Surrogate-model predictions

Formula & Space group & Case & Method & Remark & Result \\
\hline
HfSiO4 & I41/amd & nearest-neighbour configuration of F substituting for O and Fe substituting for Si & estimated HSE06 & shallow levels aren't counted & distance of the +2/+1 level below the conduction band 6.63 eV \\
monoclinic ZrO2 & P21/c & Si_O substitution next to a tantalum atom occupying a zirconium site & ML-HSE06 & - & binding energy (positive if they attract) (Fermi level at the conduction band's bottom) 0.59 eV \\
ceria (CeO2) & Fm-3m & complex of Si on the Ce site and substitutional Ti on the Ce sublattice & ML-HSE06 & shallow levels aren't counted & ε(+1/0) referenced to the valence band edge 0.87 eV \\
sinoite (Si2N2O) & - & complex of substitutional O on the N site and Hf at a site normally held by Si at nearest-neighbour separation & ML-predicted HSE06 & shallow levels aren't counted & +1/-1 level relative to the VBM 4.24 eV \\
theta-Al2O3 & C2/m & C-on-Al substitution paired with interstitial Cu at nearest-neighbour distance & surrogate HSE06 & - & stabilization energy of the pair in C_Al(-2) + Cu_i(-1) → C_Al–Cu_i(-3) 3.13 eV \\
zinc-blende ZnTe & - & nearest-neighbor pair of a H atom at an interstitial site and a Ga atom occupying a Zn site & ML-estimated HSE06 & - & binding energy when E_F lies at the valence band's top -0.21 eV \\
α-quartz SiO2 & - & Re-on-Si substitution next to Nb on the Si sublattice & ML-HSE06 & - & neutral binding energy 1.05 eV \\
SiGe, ordered as zinc blende (the real alloy is random) & - & Sb at a site normally held by Si and the H interstitial side by side & ML-predicted HSE06 & shallow levels aren't counted & ε(+2/0) referenced to the valence band edge 0.06 eV \\
hexagonal La2O3 & - & substitutional Hf on the La sublattice next to interstitial N & surrogate HSE06 & shallow levels aren't counted & transition level above valence band (+3/+2) 1.84 eV \\
monoclinic HfO2 & - & Be_Hf-C_O pair & ML-estimated HSE06 & shallow levels aren't counted & +4/+2 level relative to the VBM 2.25 eV \\
rock-salt MgO & - & As_Mg-Co_i complex & ML-predicted HSE06 & shallow levels aren't counted & position of the +4/+3 level above the VBM 1.76 eV \\
Ge & - & substitutional Cu on the Ge sublattice diffusing with a Ge vacancy with charge +1, diamond-cubic & surrogate r2SCAN & - & migration barrier 0.82 eV \\
wurtzite GaN & P63mc & C in place of one Ga atom paired with a Ga interstitial & ML-predicted HSE06 & shallow levels aren't counted & energy of the +1/0 transition below the conduction band bottom 0.32 eV \\
w-AlN & - & substitutional O on the N sublattice next to substitutional Re on the Al sublattice & ML-HSE06 & - & binding energy for O_N(+1) + Re_Al(0) → O_N–Re_Al(+1) 0.36 eV \\
zinc-blende GaAs & - & As interstitial next to a K_i interstitial & surrogate HSE06 & - & Fermi-level-dependent binding energy at the valence band's top -0.14 eV \\
2H-WSe2 & P63/mmc & Cu_i-Fe_i complex & estimated HSE06 & shallow levels aren't counted & transition level above valence band (+2/+1) 0.67 eV \\
C & - & Sb_C with a neighbouring V_C in charge state -2, diamond-cubic & estimated HSE06 & - & energy barrier for diffusion (excluding formation) 9.14 eV \\
α-BeO & - & Ba replacing a Be atom paired with W in place of one Be atom & surrogate HSE06 & - & binding energy of the neutral pair 0.42 eV \\
zinc-blende ZnS & F-43m & nearest-neighbor pair of nitrogen on the sulfur site and a Ba_Zn substitution & surrogate HSE06 & - & binding energy (positive if they attract) (between neutral defects) 0.7 eV \\
YOF & - & B interstitial, q = +1, rhombohedral & estimated HSE06 & - & migration barrier 1.05 eV \\
zinc-blende InP & F-43m & nearest-neighbor pair of the indium vacancy and boron replacing an indium atom & ML-predicted HSE06 & shallow levels aren't counted & transition level above valence band (+1/0) 0.22 eV \\
h-BN & P63/mmc & In on the B site beside a B_N substitution & ML-predicted HSE06 & - & neutral complex dissociation energy 1.29 eV \\
monoclinic Ga2O3 & - & Se at an O site beside S in place of one O atom & ML-predicted HSE06 & shallow levels aren't counted & position of the +2/0 level above the VBM 1.92 eV \\
cubic BAs & - & one Sb atom in place of a host B atom adjacent to La occupying one B site & ML-estimated HSE06 & - & binding energy (positive if they attract) (La_B(0) + Sb_B(0) → La_B–Sb_B(0)) -0.06 eV \\
zincite (ZnO) & - & H atom at an interstitial site beside Te at an O site & surrogate HSE06 & shallow levels aren't counted & transition level above valence band (+2/+1) 0.01 eV \\
bulk 2H-WS2 & - & magnesium in place of one tungsten atom next to interstitial nickel & ML-predicted HSE06 & shallow levels aren't counted & energy of the 0/-1 transition above the valence band top 0.36 eV \\
cubic In2O3 & - & complex of an O vacancy and a C interstitial & ML-estimated HSE06 & - & fixed-charge binding energy (q = +2) 1.35 eV \\
InGaZnO4 & P2/m & nearest-neighbor pair of an In interstitial and Zr replacing a Zn atom, an ordered alloy & ML-predicted HSE06 & - & stabilization energy of the pair in Zr_Zn(+2) + In_i(+1) + 2 e⁻ → Zr_Zn–In_i(+1) -0.06 eV \\
molybdenite (MoS2) & P63/mmc & Fe substituting for Mo paired with P substituting for S & ML-estimated HSE06 & - & binding energy of the complex formed via Fe_Mo(0) + P_S(-1) + h⁺ → Fe_Mo–P_S(0) 0.15 eV \\
Hf0.5Zr0.5O2 in hafnia's polar orthorhombic form, with Hf and Zr in alternate (001) planes & - & Al replacing a Hf atom next to Zn replacing a Hf atom & surrogate HSE06 & - & E_B (neutral) 1.21 eV \\
cubic GaSb & - & O-on-Sb substitution with P substituting for Sb as its nearest neighbour & ML-HSE06 & - & pair binding energy for a Fermi level at mid-gap 0.15 eV \\
antiferrodistortive SrTiO3 & - & Sn_Sr substitutional defect paired with Sc on the Ti sublattice at nearest-neighbour distance & ML-HSE06 & - & binding energy (positive if they attract) (Fermi level at the host's own trapped hole's level) 0.1 eV \\